Estimates from a network trained on simulations for real and hypothetical materials (not calculations)

Formula & Space group & Method & Phonon cutoff frequency [cm-1] \\
\hline
Sr8P5F & P1 & ML-r2SCAN+rVV10 & 314 \\
CdP2F12 & P-4m2 & ML-r2SCAN+rVV10 & 994 \\